{"compound": "GdSc₄Ti₄Ga₃O₂₀", "space_group": "Pnma", "method": "ML-DFT-r2SCAN", "high-frequency dielectric constant": 4.83}